Approximate values from a learned model for known or invented materials (not first-principles results)

When Al3 Ca3 N5 [P-1] is calculated with ML-r2SCAN, the ion-clamped dielectric constant (r²SCAN) is 4.73.